Estimated by a model fitted to DFT

## TaB2(0001) grown on Ag(110)
ML-predicted r2SCAN+rVV10 results
work of separation: 3.06 J/m²

## WS2(0001) grown on Ge2Sb2Te5(0001)
ML-predicted r2SCAN+rVV10 results
work of separation: 0.27 J/m²

## Co2FeAl(111) grown on In(101)
ML-predicted r2SCAN+rVV10 results
work of separation: 2.4 J/m²

## Fm-3m SnTe(100) on P4/nmm PrOI(001)
ML-predicted r2SCAN+rVV10 results
work of separation: 0.23 J/m²